Output of a DFT surrogate

When Sc20Sb5P5Se6O4 [P2/m] is calculated with ML-r2SCAN, the colour CIELAB (L*) is 63.7.